Surrogate-model predictions for real and hypothetical materials (not first-principles results):

| Crystal | Symmetry | Theory | Total (electronic + ionic) dielectric constant |
|---|---|---|---|
| Cs4U2V2O13 | Pmmn | ML-r2SCANh | 9.4 |
| ZrVO4 | P-1, triclinic | ML-r2SCAN+U and HSE06 | 20.7 |
| Ca3LuCo3C2O12 | P1, triclinic | ML-r2SCAN+U and HSE06 | 12.0 |
| LiMn4P6F21 | Pbcm, orthorhombic | ML-r2SCAN+U and HSE06 | 5.09 |
| MgSrAg2P2 | P-3m1 | ML-r2SCAN and r2SCAN+rVV10 | 29.3 |
| Rb3SbTe4 | Pmn21, orthorhombic | ML-r2SCAN meta-GGA | 7.7 |
| KInO2 | Pna21, orthorhombic | ML-r2SCAN meta-GGA | 7.7 |
| NaCdGa3O6 | Cc, monoclinic | ML-r2SCAN meta-GGA | 8.6 |
| Na3BAs2 | C2/c | ML-r2SCAN and r2SCAN+rVV10 | 9.8 |
| BiP3W2Se6S5 | P21/m, monoclinic | ML-r2SCAN and r2SCAN+rVV10 | 10.4 |
| SrV(PO4)2 | P-1 | ML-r2SCAN+U and HSE06 | 12.4 |
| SrCaAsBrO4 | Pmn21, orthorhombic | ML-r2SCAN meta-GGA | 10.0 |
| LaYCu2O2Te2 | P4mm | ML-r2SCAN meta-GGA | 20.6 |
| LuYGa2O6 | Pmn21, orthorhombic | ML-r2SCAN meta-GGA | 18.9 |
| Rb2Co(PrO3)2·4H2O | P21/c, monoclinic | ML-r2SCAN+U+rVV10 and HSE06 | 10.7 |
| Ba2Zn6AgAsS10 | P63/mmc, hexagonal | ML-r2SCAN and r2SCAN+rVV10 | 14.2 |
| RbVOF3 | Pbam | ML-r2SCAN+U and HSE06 | 6.36 |
| Mn3BeNiO8 | R-3m, rhombohedral | ML-r2SCAN+U and HSE06 | 11.6 |
| AZTS (Ag2ZnSnS4) | P21212, orthorhombic | ML-r2SCAN meta-GGA | 9.5 |
| Sr3Y7GaAs12 | P1 | ML-r2SCAN+rVV10 | 21.5 |
| K2GeAs2O7 | Pc, monoclinic | ML-r2SCAN+U, with HSE06's ε∞ | 6.9 |
| Sr2Zr9Sn2PbO25 | Pnma, orthorhombic | ML-r2SCAN meta-GGA | 33.1 |
| antimony sesquioxide (Sb2O3) | R-3c, rhombohedral | ML-PBEsol+U | 11.0 |
| Be9C3N2 | I-4m2 | ML-r2SCAN and HSE06 | 13.2 |
| CaBiTaO6 | P-31c, trigonal | ML-r2SCAN meta-GGA | 17.7 |
| CaFe4O7 | Pmn21, orthorhombic | ML-r2SCAN meta-GGA | 10.9 |
| InCoS3 | P-1, triclinic | ML-r2SCAN and r2SCAN+rVV10 | 17.2 |
| Lu6Sc5SiO17N | Cm | ML-r2SCAN and HSE06 | 15.7 |
| Na4TiCu2GeO8 | Pccm | ML-PBEsol+U | 11.7 |
| ordered Mg0.75Zn0.25S | P-43m, cubic | ML-r2SCAN and r2SCAN+rVV10 | 6.7 |
| Mn3W2O9 | C2/c | ML-HSE06 hybrid DFT | 16.9 |
| Rb2BaSe6S | P-43m | ML-HSEsol | 8.7 |